Machine-learning estimates, not calculations

estimated r2SCAN+rVV10 predicts that InBi (001) (P4/nmm)/Cr₅B₃ (001) (I4/mcm) has an ideal work of separation of 2.37 J/m^2.
estimated r2SCAN+rVV10 gives LaPb₃ (111) (Pm3̄m)/Co (110) (Fm3̄m) an ideal work of separation of 2.62 J/m^2.
estimated r2SCAN+rVV10 predicts that Cr (110) (Im3̄m)/GeO₂ (101̄0) (P3₁21) (remark: this method failed a lab check: work of separation) has an ideal work of separation of 3.41 J/m^2.
estimated r2SCAN+rVV10 predicts that RuB₂ (001) (Pmmn)/RuO₂ (101) (P4₂/mnm) has an ideal work of separation of 3.14 J/m^2.
estimated r2SCAN+rVV10 predicts that CdS (110) (F4̄3m)/CdSe (110) (F4̄3m) has an ideal work of separation of 1.02 J/m^2.
estimated r2SCAN+rVV10 gives GaSe (0001) (P6̄m2)/BAs (111)A (F4̄3m) an ideal work of separation of 0.28 J/m^2.
estimated r2SCAN+rVV10 predicts that ErSb (100) (Fm3̄m)/BeSiN₂ (010) (Pna2₁) (remark: this method failed a lab check: work of separation) has an ideal work of separation of 1.14 J/m^2.
estimated r2SCAN+rVV10 predicts that GeO₂ (110) (P4₂/mnm)/TiO₂ (100) (P4₂/mnm) has an ideal work of separation of 0.5 J/m^2.
estimated r2SCAN+rVV10 predicts that TaGe₂ (101̄0) (P6₂22)/CoCr₂O₄ (110) (Fd3̄m) (remark: this method failed a lab check: work of separation) has an ideal work of separation of 2.49 J/m^2.
estimated r2SCAN+rVV10 predicts that Al (001) on scheelite-type HfGeO₄ (001) (remark: this method failed a lab check: a work of adhesion's change between two substrates) has an ideal work of separation of 1.53 J/m^2.
estimated r2SCAN+rVV10 gives Ti₂O (0001) (P3̄m1)/YTaO₄ (001) (P2/c) (remark: this method failed a lab check: work of separation) an ideal work of separation of 2.86 J/m^2.
estimated r2SCAN+rVV10 predicts that F-43m GaP(110) on Fd-3m Gd2Sn2O7(110) has an ideal work of separation of 0.88 J/m^2.
estimated r2SCAN+rVV10 predicts that Fe₃O₄ (100) (Fd3̄m)/BaZnO₂ (011̄2) (P3₁21) (remark: this method failed a lab check: work of separation) has an ideal work of separation of 1.8 J/m^2.
estimated r2SCAN+rVV10 predicts that LaCuO₃ (112̄0) (R3̄c)/Ho₂O₃ (110) (Ia3̄) (remark: this method failed a lab check: work of separation) has an ideal work of separation of 1.76 J/m^2.
estimated r2SCAN+rVV10 predicts that Ti₃AlN (110) (Pm3̄m)/TaP (001) (I4₁md) has an ideal work of separation of 4.96 J/m^2.
estimated r2SCAN+rVV10 predicts that YGe₃ (001) (Cmcm)/Ti₂O (0001) (P3̄m1) has an ideal work of separation of 3.37 J/m^2.
estimated r2SCAN+rVV10 predicts that Pt (111) (Fm3̄m)/TmIn₃ (111) (Pm3̄m) has an ideal work of separation of 3.65 J/m^2.
estimated r2SCAN+rVV10 predicts that P63/mmc Pt2Si3(0001) on R3m NiS(02-21) has an ideal work of separation of 1.73 J/m^2.
estimated r2SCAN+rVV10 gives RuSi (110) (P2₁3)/Ca₂SnO₄ (101) (Pbam) an ideal work of separation of 1.83 J/m^2.
estimated r2SCAN+rVV10 gives MoB₂ (101̄1) (R3̄m)/Ni₃Se₂ (112̄0) (R32) an ideal work of separation of 4.13 J/m^2.
estimated r2SCAN+rVV10 predicts that P-3m1 SrZn2P2(0001) on R-3 CrGeTe3(0001) has an ideal work of separation of 0.56 J/m^2.
estimated r2SCAN+rVV10 gives V₆C₅ (0001) (P3₁12)/RuTe₂ (111) (Pa3̄) (remark: this method failed a lab check: work of separation) an ideal work of separation of 2.8 J/m^2.
estimated r2SCAN+rVV10 gives I-4 Ni3P(101) on P42/mnm IrO2(100) an ideal work of separation of 2.55 J/m^2.
estimated r2SCAN+rVV10 predicts that NbAs (001) (I4₁md)/ZnV₂O₆ (201) (C2/m) (remark: this method failed a lab check: work of separation) has an ideal work of separation of 3.24 J/m^2.